Crystal	Space group	Case	Theory	Remark	(+/0) charge transition level above the VBM [eV]
tetragonal ordered GaAs$_{0.5}$P$_{0.5}$	No. 115	titanium atom occupying a gallium lattice site	ML-r²SCAN with HSE06 band edges	further charges may be stable	0.6
monoclinic YSeF	No. 11	vacant fluorine site	ML-HSE06	further charges may be stable	2.8
SnZr3O8	P1	interstitial Sn	ML-r²SCAN with HSE06 band edges	further charges may be stable	3.7
NiTiMoO6	Pbcn	V on Ti's site	ML-r²SCAN with HSE06 band edges	further charges may be stable	2.1